crystal	symmetry	case	functional	result
FeCoGaO4	P4122	-	ML-r²SCAN+U	F_vib(200 K) 60.1 meV per atom
tetragonal HfPd5In4	P4/mmm	-	ML-r2SCAN	magnetic moment 0.000 μ_B/atom
monoclinic Ca5SeO4	C2/m	-	ML-r2SCAN	Fröhlich coupling constant α for holes 3.01
cubic Cu3AuO2	I4_132	-	ML-r²SCAN+U	energy by which FM order is favored over the best competing order -9 meV per magnetic atom
Sr4GaNi16Sn7	P42/mnm	-	ML-r2SCAN	density of states at the Fermi level 0.697 per eV per atom
tetragonal Hf2Bi	I4/mmm	-	ML-r²SCAN+rVV10	DOS at E_F 0.66 per eV per atom
rhombohedral Cs2Ca2ZnCl8	R-3m	at 300 K	ML-r²SCAN+U	upper cut-off frequency enclosing 90% of the integrated spectral thermal conductivity κ(ω) 129 1/cm
tetragonal Mg21Sc14N5	I4_1md	-	ML-r2SCAN	reflectivity at 633 nm 62.7 %
rhombohedral ZnAs2HfO6	R3	-	ML-r2SCAN	phonon band center 335 1/cm
tetragonal Ta4RhRu3	I4/mmm	-	ML-r2SCAN	Debye temperature T_D 301 K
orthorhombic RbBa2NpSe5	Immm	-	ML-r2SCAN	electronic band gap at the r2SCAN level without SOC 0.36 eV
orthorhombic LaIn5Ge2	Immm	-	ML-r2SCAN	min. plasma freq. 4.41 eV